Surrogate-model predictions

When Cmce CoGe2(110) on I4/mmm XeF2(101) is calculated with ML-predicted r²SCAN+rVV10 (remark: this method failed a lab check: work of separation), the W$_{sep}$ is 2.28 J/m^2.
We ran ML-predicted r²SCAN+rVV10 on a Sr(10$\bar{1}$0) (P6$_{3}$/mmc)/ScVO$_{4}$(101) (I4$_{1}$/amd) stack (remark: this method failed a lab check: work of separation) and found that its W$_{sep}$ is 1.72 J/m^2.